Task: estimate the ML-r²SCAN result for a (110) slab of manganese nickel selenide (MnNi5Se) (P4/mmm).
Answer: work function Φ 4.45 eV